Crystal  Symmetry  Case  Theory  Remark  Result
(101) Zn3S2O9 surface  P2_1/m, No. 11  -  ML-r2SCAN  -  valence band maximum below the vacuum level 7.70 eV
nickel monoboride/AlGaAs2(001)  -  -  ML-r2SCAN  -  interface energy per unit area 1.00 J m-2
yttrium tantalate (−111)/osmium(0001) interface  -  -  ML-r2SCAN+rVV10 with HSE06 band edges  -  φBn 2.14 eV
(010) Sr3Fe4V6O24 surface  P-1, No. 2  from the bulk band edges  ML-r2SCAN+U  -  valence band maximum below the vacuum level 7.20 eV
(0001) YSiTe3 surface  P-31m, No. 162  -  ML-r2SCAN  -  valence band maximum below the vacuum level 5.95 eV
CsTlAu2I4Br12  C2/c, No. 15  -  ML-r2SCAN and r2SCAN+rVV10  -  static relative permittivity 11.7
CdZnTe2  Cm, No. 8  In_Cd defect  ML-HSE06  further charges may be stable  donor level (+1/0) above Ev 1.77 eV
Ta2Te3  R-3c  -  ML-r2SCAN  -  enthalpy of formation -0.23 eV per atom
Cs4MgCl6  R-3c, No. 167  -  ML-r2SCAN  -  bulk modulus K 15.8 GPa
Fe  P63/mmc  dilute Sn solute  ML-r2SCAN  -  dissolution energy from the elemental solute 0.64 eV
RbTeO4  P21/c  -  ML-r2SCAN  -  mh* 11.1 mₑ
C2HTl2ClO2S2  P2_1/c, No. 14  -  ML-r2SCAN+rVV10  -  me* 1.23 mₑ